According to ML-r2SCAN, Al3GaC2 in P63/mmc has a modulus of rigidity of 79 GPa.

At the ML-r2SCAN level, IrMo5TiSe in R3m shows a modulus of rigidity of 86 GPa.